Rough figures, taken from calculations and perturbed at random

Calculations on Pt on Si's site next to interstitial Li in diamond cubic Si in Fd-3m with approximate HSE06 hybrid DFT yield a transition level above valence band (0/-1) of 1.16 eV.